Values estimated by a neural network for possibly hypothetical materials (not first-principles results).

Ba6HfTeW2O17 (No. 146) | ML-r2SCAN meta-GGA | mh* 7.7 m₀
PdNi3Zn3O8 (No. 166) | ML-r²SCAN+U | mh* 2.10 m₀
In3Ag2Au3F20 (P41212) | ML-r2SCAN meta-GGA | mh* 21.5 m₀
RbAsSe2 (No. 61) | ML-r²SCAN+rVV10 | mh* 2.02 m₀
ZrGe2O6 (No. 15) | ML-r2SCAN meta-GGA | mh* 3.8 m₀
FrK2AlP2O8 (No. 13) | ML-r2SCAN meta-GGA | mh* 10.5 m₀
LiHC2O4 (No. 14) | ML-r²SCAN+rVV10 | mh* 7.8 m₀
La4N2S3 (No. 58) | ML-r2SCAN meta-GGA | mh* 1.69 m₀